Crystal & Space group & Theory & Bulk elastic modulus [GPa] \\
\hline
ScPdSi2 & P42/mcm, #132 & ML-DFT (r2SCAN) & 129 \\
Nb2FeSi6Pt4 & P42/mnm, #136 & ML-r2SCAN+rVV10 & 203 \\
NaBeAs & P-43m, #215 & ML-DFT (r2SCAN) & 56 \\
Y2CIF & P3m1 & ML-r2SCAN+rVV10 & 68 \\
Nb2B3Sb3Br8O8 & I4/mmm, #139 & ML-DFT-PBEsol & 21 \\
ordered Ga2Te0.5S2.5 & Imma, #74 & ML-r2SCAN+rVV10 & 59 \\
Ba3HfNb4O15 & Pc & ML-DFT (r2SCAN) & 119 \\
Sc2Bi2Se3S3 & Pm, #6 & ML-r2SCAN+rVV10 & 37 \\
Nb8Rh23Ga & P4/mmm & ML-DFT (r2SCAN) & 270 \\
TaMoIr2 & P4/mmm, #123 & ML-DFT (r2SCAN) & 317 \\
BiPtRhIrO6 & Cccm, #66 & ML-DFT (r2SCAN) & 212 \\
Mn5Ru5Si6 & Amm2, #38 & ML-DFT (r2SCAN) & 187 \\
YHfIr2Ge & I-4m2, #119 & ML-DFT (r2SCAN) & 158 \\
Mn2TiS6 & P-3m1, #164 & ML-r2SCAN+rVV10 & 40 \\
Ti3Al10In2Ga2 & Cmcm & ML-DFT-PBEsol & 96 \\
TaTi4Nb4Rh2S12 & C2/m, #12 & ML-DFT (r2SCAN) & 125 \\